Estimated by a model fitted to DFT

{"compound": "Cmcm NbB (001)/P6₃/mmc V₂AlC (101̄0) junction", "method": "ML-estimated r2SCAN+rVV10", "work of separation W_sep [J/m²]": 2.73}
{"compound": "I4/mcm Co₂B (110)/P6/mmm YSi₂ (101̄0) junction", "method": "ML-estimated r2SCAN+rVV10", "work of separation W_sep [J/m²]": 4.46}
{"compound": "R-3m CuRhO2(10-14) on P63/mmc BN(0001)", "method": "ML-estimated r2SCAN+rVV10", "work of separation W_sep [J/m²]": 0.31}
{"compound": "P2₁/m TaSe₃ (102̄)/P4₂/nmc ZrO₂ (100) junction", "method": "ML-estimated r2SCAN+rVV10", "remark": "this method failed a lab check: work of separation", "work of separation W_sep [J/m²]": 0.58}
{"compound": "Fm3̄m ScSb (100)/Pnma Sb₂Se₃ (100) junction", "method": "ML-estimated r2SCAN+rVV10", "remark": "this method failed a lab check: work of separation", "work of separation W_sep [J/m²]": 0.31}
{"compound": "P6₃/mmc Ta₂GaC (0001)/C2/m TaTe₂ (201̄) junction", "method": "ML-estimated r2SCAN+rVV10", "work of separation W_sep [J/m²]": 1.79}
{"compound": "P4₂/mnm MoO₂ (101)/I4/mmm NbPd₃ (112) junction", "method": "ML-estimated r2SCAN+rVV10", "work of separation W_sep [J/m²]": 3.09}
{"compound": "Pm3̄m NiAl (110)/Cc BiScO₃ (010) junction", "method": "ML-estimated r2SCAN+rVV10", "remark": "this method failed a lab check: work of separation", "work of separation W_sep [J/m²]": 1.76}